According to ML-r2SCAN meta-GGA, TaRhIrPd (Pmmm) has a bulk modulus of 286 GPa. According to ML-r2SCAN+rVV10, a (100) slab of CdGeBi2 (I-42d) has a work function of 4.17 eV. At the ML-r2SCAN meta-GGA level, Fe and Ge on each other's sites in Fe3Ge2 (Pnma) (charge: 0) shows an energy to exchange two nearby atoms of 1.60 eV. According to ML-DD-RSH-CAM, F-site S in Te2O3F2 (P-1) (remark: further charges may be stable) has a transition level above valence band (0/-1) of 2.60 eV. According to ML-r2SCAN with HSE06 band edges, N on S's site in Li3InS3 (Pnma) (remark: further charges may be stable) has a transition level above valence band (0/-1) of 1.46 eV. At the ML-r2SCAN meta-GGA level, Rb3H6SeO6F3 (R-3c) shows a mean electron mass of 0.68 electron masses. According to ML-r2SCAN meta-GGA, AsAl3O6 (Pca21) (at 300 K) has an isotopically pure lattice thermal conductivity of 7.9 W/(m K). At the ML-r2SCAN meta-GGA level, a dilute Al solute in Pt (Fm-3m) shows a heat of solution from its element of -2.96 eV. At the ML-r2SCAN meta-GGA level, NaBa2PuO6 (Fm-3m) shows a predicted band gap of 2.08 eV. According to ML-r2SCAN+rVV10, non-crystalline 74.9SnO2–11.7Lu2O3–6.7SiO2–6.7ZnO (mol%) (remark: a learned potential made the glass) has a Young's modulus of 119 GPa. At the ML-r2SCAN meta-GGA level, the Pt3Re–a-ZrO2 interface (remark: a learned potential made the glass; this method failed a lab check) shows an effective work function of 4.83 eV. According to ML-HSE06 hybrid DFT, Cu5Zr3Sn2O15 (P3) has a predicted band gap of 3.30 eV. According to ML-r2SCAN meta-GGA, the (10-1) surface of Mg2Ti4ZnIr3Au14 (P2) has a surface energy of 1.31 J/m². According to ML-r2SCAN meta-GGA, the Pt2Ge/diamond(100) interface has an interface energy of 4.00 J/m². At the ML-r2SCAN meta-GGA level, Na2Sc6Ti16Mo3O51 (P2) shows an electronic permittivity by r2SCAN of 5.03. At the ML-r2SCAN meta-GGA level, Mg2Zn2CdCoO6 (P-1) shows a mean electron mass of 0.30 electron masses.